Estimates, from a fitted model

Table. ML-estimated heat of formation [eV atom⁻¹].
platinum(II) iodide (PtI2) (C2/m), -0.15